# Machine-learning estimates for materials that may not exist

| Formula | Theory | Remark | Hole barrier from the first layer into the second [eV] |
|---|---|---|---|
| Al₀.₆₈₇₅Ga₀.₃₁₂₅As/Si interface on a (110) GaSb substrate | ML-HSE06 + SOC | this method failed a lab check | -0.3 |
| In₀.₃₇₅Ga₀.₆₂₅N/In₀.₁₂₅Ga₀.₈₇₅N interface on a (0001) Al₀.₃₁₂₅Ga₀.₆₈₇₅N substrate | ML-HSE06 + SOC | this method failed a lab check | 0.3 |